# Learned estimates of DFT results for possibly hypothetical materials

[ML-r²SCAN+rVV10] bilayer NiI2 (remark: this method failed a lab check): work of separation = 0.228 J/m²
[ML-r²SCAN+rVV10] bilayer Mg2In2Te5 (remark: this method failed a lab check): work of separation = 0.244 J/m²
[ML-r²SCAN+rVV10] bilayer Mg2Tl2Se5 (remark: this method failed a lab check): work of separation = 0.284 J/m²
[ML-r²SCAN+rVV10] BL ScOCl (remark: this method failed a lab check): work of separation = 0.209 J/m²
[ML-r²SCAN+rVV10] BL SnPHO3 (remark: this method failed a lab check): work of separation = 0.320 J/m²
[ML-r²SCAN+rVV10] bilayer MgCl2 (group 164) (remark: this method failed a lab check): work of separation = 0.168 J/m²
[ML-r²SCAN+rVV10] bilayer VRhBr4 (remark: this method failed a lab check): work of separation = 0.235 J/m²
[ML-r²SCAN+rVV10] bilayer HfZrS6 (remark: this method failed a lab check): work of separation = 0.325 J/m²
[ML-r²SCAN+rVV10] BL HfSe3 (remark: this method failed a lab check): work of separation = 0.339 J/m²
[ML-r²SCAN+rVV10] BL ScCl(OH)2 (SG #62) (remark: this method failed a lab check): work of separation = 0.633 J/m²
[ML-r²SCAN+rVV10] BL PdSe3 (remark: this method failed a lab check): work of separation = 0.434 J/m²
[ML-r²SCAN+rVV10] bilayer V3MoSe8 (remark: this method failed a lab check): work of separation = 0.357 J/m²
[ML-r²SCAN+rVV10] BL Bi2TeSe2 (remark: this method failed a lab check): work of separation = 0.291 J/m²
[ML-r²SCAN+rVV10] BL NbRuS4 (remark: this method failed a lab check): work of separation = 0.373 J/m²
[ML-r²SCAN+rVV10] bilayer Ni2AsSe2 (remark: this method failed a lab check): work of separation = 0.415 J/m²
[ML-r²SCAN+rVV10] BL ThNBr (remark: this method failed a lab check): work of separation = 0.368 J/m²
[ML-r²SCAN+rVV10] BL Ta2Pd3Te5 (remark: this method failed a lab check): work of separation = 0.355 J/m²
[ML-r²SCAN+rVV10] BL Ag2WSe4 (remark: this method failed a lab check): work of separation = 0.275 J/m²
[ML-r²SCAN+rVV10] bilayer ZnAsSe3 (remark: this method failed a lab check): work of separation = 0.275 J/m²
[ML-r²SCAN+rVV10] BL Sb3RhSe8 (remark: this method failed a lab check): work of separation = 0.333 J/m²
[ML-r²SCAN+rVV10] BL Ti2SbTe2 (remark: this method failed a lab check): work of separation = 0.382 J/m²
[ML-r²SCAN+rVV10] BL Cr3S4 (remark: this method failed a lab check): work of separation = 0.366 J/m²
[ML-r²SCAN+rVV10] bilayer LuBr(OH)2 (remark: this method failed a lab check): work of separation = 0.747 J/m²
[ML-r²SCAN+rVV10] BL Nb4Co2VTe12 (remark: this method failed a lab check): work of separation = 0.356 J/m²